Crystal, Theory, Electron barrier [eV]
Ru (0001) deposited on HfSiO4 (100), ML-r²SCAN+rVV10 with HSE06 band edges, 2.9